| Compound | Symmetry | System | Theory | Result |
|---|---|---|---|---|
| CaS2C2 | I4/mcm | (301) surface, from the bulk band edges | ML-r²SCAN | ionisation energy 4.97 eV |
| HAsTeO<sub>5</sub> | P2<sub>1</sub>/c | (10-4) face | ML-r²SCAN | OH adsorption energy (r2SCAN) 1.94 eV |